Surrogate-model predictions

- PrPt2(100)/TiAl(001): ML-r2SCAN+rVV10 work of separation 4.3 J/m²
- P63/mmc Ru(10-11) on R-3m Ge4As2Te7(0001): ML-r2SCAN+rVV10 (remark: this method failed a lab check: work of separation) work of separation 2.1 J/m²
- Pm-3n V3Sb(110) on Pmmn Cu3Al(100): ML-r2SCAN+rVV10 work of separation 4 J/m²
- Cmcm ZrSi(001) on P-3m1 HfTe2(0001): ML-r2SCAN+rVV10 work of separation 0.9 J/m²
- InBi(102)/NiAl(110): ML-r2SCAN+rVV10 work of separation 1.4 J/m²
- TaC(100)/NbAs2(001): ML-r2SCAN+rVV10 work of separation 2.8 J/m²
- Pm-3m HfRu(111) on P6/mmm YGa2(10-11): ML-r2SCAN+rVV10 work of separation 3.6 J/m²
- Fm-3m Co2MnGe(110) on R3m NiS(11-20): ML-r2SCAN+rVV10 work of separation 2.3 J/m²
- Y2C3(100)/BaZrO3(100): ML-r2SCAN+rVV10 (remark: this method failed a lab check: work of separation) work of separation 1.7 J/m²
- PtO2(010)/LaGaO3(001): ML-r2SCAN+rVV10 work of separation 2.7 J/m²
- Pt(001)/orthorhombic perovskite-type CaTiO3(001): ML-r2SCAN+rVV10 (remark: this method failed a lab check: a work of adhesion's change between two substrates) work of separation 1.3 J/m²
- YMg(111)/LaMg3(111): ML-r2SCAN+rVV10 work of separation 2.5 J/m²
- Re(0001)/rock salt-type HfN(001): ML-r2SCAN+rVV10 (remark: this method has passed no lab check, and failed one on pairs that react) work of separation 3.5 J/m²
- TiC(100)/ZrW2(100): ML-r2SCAN+rVV10 work of separation 3.5 J/m²
- Pm-3m BaNbO3(100) on P63/mmc Ti2GaC(0001): ML-r2SCAN+rVV10 work of separation 2.8 J/m²
- Ta2N(10-10)/Lu2WO6(101): ML-r2SCAN+rVV10 (remark: this method failed a lab check: work of separation) work of separation 3.1 J/m²